Learned estimates of DFT results (not simulated directly)

beryllium oxide (P63mc), Cu_i / ML-HSE06 hybrid DFT (remark: further charges may be stable) / (+1/0) charge transition level above the VBM: 6.68 eV
CaGa2Ge2O8 (P21/c), F_O / ML-DD-RSH-CAM (remark: further charges may be stable) / (+1/0) charge transition level above the VBM: 6.01 eV
MgZnSi2P2 (P21/c), Al_Si / ML-HSE06 hybrid DFT (remark: further charges may be stable) / (+1/0) charge transition level above the VBM: 0.01 eV
GaAl4Sb5 (Imm2), Sb on Al's site / ML-HSE06 hybrid DFT (remark: further charges may be stable) / (+1/0) charge transition level above the VBM: 0.92 eV
SrHfSiO5 (C2/c), O vacancy / ML-HSE06 hybrid DFT (remark: further charges may be stable) / (+1/0) charge transition level above the VBM: 5.11 eV
TlGa3Cu2As2S4 (P21), S_As / ML-HSE06 hybrid DFT (remark: further charges may be stable) / (+1/0) charge transition level above the VBM: 1.37 eV
RbOH·3H2O (P21/c), Ba_Rb / ML-r²SCAN+rVV10 with HSE06 band edges (remark: further charges may be stable) / (+1/0) charge transition level above the VBM: 6.26 eV
chalcopyrite BeSnP2, P_i / ML-HSE06 hybrid DFT (remark: further charges may be stable) / (+1/0) charge transition level above the VBM: 0.75 eV
Ba4SbAsO (I4mm), K_Ba / ML-HSE06 hybrid DFT (remark: further charges may be stable) / (+1/0) charge transition level above the VBM: 0.01 eV
post-aragonite barium carbonate, H_i / ML-r²SCAN with HSE06 band edges (remark: further charges may be stable) / (+1/0) charge transition level above the VBM: 3.54 eV
gallium arsenate (P3121), H_i / ML-HSE06 hybrid DFT (remark: further charges may be stable) / (+1/0) charge transition level above the VBM: 4.52 eV
CsTaB2O6 (Pmn21), P on O's site / ML-r²SCAN with HSE06 band edges (remark: further charges may be stable) / (+1/0) charge transition level above the VBM: 2.79 eV